Properties predicted by machine learning:

[ML-r2SCAN meta-GGA] SrYNi6B in F-43m, (110) surface: work function = 3.37 eV